Properties predicted by machine learning for real and hypothetical materials:

Cs2CuF6 (space group I4/mmm), Ge on F's site; ML-HSE06 (remark: further charges may be stable); transition level above valence band (0/-1) 2.83 eV